Estimates for ideal, clean interfaces

According to ML-estimated r2SCAN+rVV10, the NiFe₂O₄(100) [Imma] [spinel (110)]/SrF₂(110) [Fm3̄m] interface has a separation work of 1 J/m².

At the ML-estimated r2SCAN+rVV10 level, the ZnSe(110) [F4̄3m]/CaHBr(001) [P4/nmm] interface shows a separation work of 0.24 J/m².